Estimates, from a fitted model

compound | ML-estimated Poisson's ratio
SrCl2·H2O, 0.29
Ba0.42Ni4Sb10.66Sn1.34, 0.27
B6Sb, 0.15
NO3Ti2V2, 0.28
Ba0.3Tb0.7, 0.25
Na3SrI5, 0.28
BaAl2Bi2S7, 0.26
Zr3GeC2, 0.22
Ag2Mo0.96Ir0.04O4, 0.43
Pr2CaAl2O7, 0.24
TiTa4CN4, 0.26
SrSi1.99Ga0.01, 0.25
YAgGe, 0.25
CeTiSi3, 0.22
Na4Ge22.99Pd0.01, 0.26
Ca2Co0.92Mn0.08CuN2, 0.27
Hf3ScB36C, 0.19
F2 [P63/mmc], 0.27
VGa2 [P6222], 0.21
Ba3La9Al6FeO27, 0.28
Sm2HoNbO7, 0.27
Nb0.76Ti0.24Se2, 0.25
BaMg6Nb2Si3O18, 0.27
I3N, 0.27
Sc0.82Ta1.18N1.96O0.04, 0.24
AlV2Fe2, 0.27
Cd2N6, 0.35
Ge0.99Ga0.01Te [R3m], 0.25
Ga4SiO8, 0.30
Ba3V3ClO10, 0.31
SePt2, 0.36
Ge3.91Bi8.09Pt4, 0.36